formula; symmetry; functional; result
Mo₃Te₄S₂; P3m1, no. 156; ML-r2SCAN+rVV10; transverse sound velocity 2.1 km/s
GaCrO4; I4122; ML-r2SCAN+U; energy width of the spin-wave spectrum 67 meV
Sr₄In₃Al; Pmm2, no. 25; ML-DFT (r2SCAN); ρλ along the most favorable axis 16 ×10⁻¹⁶ Ω m²
CaAlO(BO₃); Ccc2, no. 37; ML-DFT-PBEsol; magnetic moment per atom 0.00 μB per atom
C2/c Nb₂O₅(100) with a R3̄m KLaTe₂(011̄2) overlayer; -; ML-r2SCAN+rVV10; minimum distance across the interface d_min 2.5 Å
interface of GaAs with Ge₀.₆₈₇₅Si₀.₃₁₂₅, pseudomorphic on GaAs(001); -; ML-HSE06+SOC; predicted band gap Eg of GaAs 1.3 eV
PdCuSr₂; P4/mmm, no. 123; ML-DFT (r2SCAN); K/μ 1.9
MgAuO₃; P1̄, no. 2; ML-r2SCAN+U; ∂Eg/∂p 7 meV/GPa
ScHf2F11; Ibam; ML-DFT (r2SCAN); predicted change in band gap per unit volumetric strain -4.1 eV
AgMg₂InSe₄; Imm2, no. 44; ML-r2SCAN+rVV10 and r2SCAN; Fröhlich polaron constant α of conduction electrons 0.5
Cmcm HfGe₂(001) with a P6/mmm TiB₂(0001) overlayer; -; ML-r2SCAN+rVV10; work function difference (TiB₂ minus HfGe₂) 0.9 eV
Sc₄SiHgIr; I4/mmm, no. 139; ML-DFT (r2SCAN); abs. cross section per particle volume (small sphere in water, 700–1350 nm) 5.5 μm²/μm³